Machine-learning estimates, not calculations

1. Pb(001) on Ti-ended CaTiO3(010) (orthorhombic perovskite structure): surrogate r2SCAN+rVV10 (remark: this method failed a lab check: a work of adhesion's change between two substrates) work of separation 0.45 J/m²
2. Ag(001)/Sr-terminated SrZrO3(010) stack: surrogate r2SCAN+rVV10 (remark: this method failed a lab check: a work of adhesion's change between two substrates) work of separation 0.8 J/m²
3. Pa-3 PdAs2(100) on F-43m InP(110): surrogate r2SCAN+rVV10 (remark: this method failed a lab check: work of separation) work of separation 1.24 J/m²
4. Im-3m V(110) on Pnma Ni2Ge(001): surrogate r2SCAN+rVV10 work of separation 4.92 J/m²
5. Au(001)/Ga-terminated Ti2GaC(0001) stack: surrogate r2SCAN+rVV10 (remark: this method has passed no lab check, and failed one on pairs that react) work of separation 2.68 J/m²
6. NiB(010) (Cmcm) covered by WB(001) (I41/amd): surrogate r2SCAN+rVV10 work of separation 3.4 J/m²
7. Ti2AlN(0001) (P63/mmc) covered by V(110) (Im-3m): surrogate r2SCAN+rVV10 work of separation 4.94 J/m²
8. Ta2C(10-10) (P-3m1) covered by CoPt(100) (P4/mmm): surrogate r2SCAN+rVV10 work of separation 5.41 J/m²
9. La2O2Te(101) (I4/mmm) covered by Sc5Ge3(0001) (P63/mcm): surrogate r2SCAN+rVV10 (remark: this method failed a lab check: work of separation) work of separation 1.53 J/m²
10. Pm-3m NbIr3(100) on P63/mmc WS2(0001): surrogate r2SCAN+rVV10 (remark: this method failed a lab check: work of separation) work of separation 1.62 J/m²
11. I41/amd TbAsO4(100) on R-3m LiCoO2(0001): surrogate r2SCAN+rVV10 work of separation 0.89 J/m²
12. Au(111) (Fm-3m) covered by RuAl(100) (Pm-3m): surrogate r2SCAN+rVV10 work of separation 3.37 J/m²
13. FeP2(010) (Pnnm) covered by GeSb2Te4(0001) (R-3m): surrogate r2SCAN+rVV10 work of separation 0.39 J/m²
14. Pnma Co2Si(100) on P4132 Nb3Al2C(100): surrogate r2SCAN+rVV10 work of separation 5.44 J/m²
15. I4/mcm Ta5Si3(110) on Pm-3m Ni3Si(110): surrogate r2SCAN+rVV10 work of separation 5.47 J/m²
16. Pb(100) (Fm-3m) covered by Cu(111) (Fm-3m): surrogate r2SCAN+rVV10 work of separation 1.78 J/m²
17. F-43m AlSb(110) on R-3m Sb2Te3(0001): surrogate r2SCAN+rVV10 work of separation 0.19 J/m²
18. CuBSe2(101) (I-42d) covered by Cu3Au(100) (Pm-3m): surrogate r2SCAN+rVV10 (remark: this method failed a lab check: work of separation) work of separation 2 J/m²
19. I4/mmm Y2BiO2(001) on Fm-3m K2Se(111): surrogate r2SCAN+rVV10 (remark: this method failed a lab check: work of separation) work of separation 0.32 J/m²
20. Im-3m Nb(110) on Cmcm BaPdS2(010): surrogate r2SCAN+rVV10 (remark: this method failed a lab check: work of separation) work of separation 2.34 J/m²
21. C(110) (Fd-3m) covered by RbLaO2(10-14) (R-3m): surrogate r2SCAN+rVV10 work of separation 0.65 J/m²
22. NbP(103) (I41md) covered by LaRh2(100) (Fd-3m): surrogate r2SCAN+rVV10 work of separation 3.25 J/m²
23. Fm-3m KH(100) on Cmcm AgCuS(010): surrogate r2SCAN+rVV10 work of separation 0.3 J/m²
24. R-3m Ca2PI(10-14) on Pm-3m KHgF3(110): surrogate r2SCAN+rVV10 work of separation 1.51 J/m²
25. RuGe(100) (P213) covered by SiO2(001) (P41212): surrogate r2SCAN+rVV10 work of separation 1.82 J/m²
26. TiSi(110) (Pnma) covered by ZrGe2(010) (Cmcm): surrogate r2SCAN+rVV10 work of separation 2.44 J/m²
27. Zr5Te4(110) (I4/m) covered by IrO2(110) (P42/mnm): surrogate r2SCAN+rVV10 work of separation 2.58 J/m²
28. R-3m B13C2(01-12) on I-42d CuBS2(103): surrogate r2SCAN+rVV10 (remark: this method failed a lab check: work of separation) work of separation 2.04 J/m²
29. CuBS2(101) (I-42d) covered by Mo3Ge(100) (Pm-3n): surrogate r2SCAN+rVV10 (remark: this method failed a lab check: work of separation) work of separation 2.41 J/m²
30. Ge(100) (Fd-3m) covered by Ru2B3(10-12) (P63/mmc): surrogate r2SCAN+rVV10 (remark: this method failed a lab check: work of separation) work of separation 2.61 J/m²
31. TiO2(112) (I41/amd) covered by Gd2BiO2(001) (I4/mmm): surrogate r2SCAN+rVV10 (remark: this method failed a lab check: work of separation) work of separation 2.6 J/m²
32. ZrO2(101) (P42/nmc) covered by B6As(0001) (R-3m): surrogate r2SCAN+rVV10 work of separation 2.55 J/m²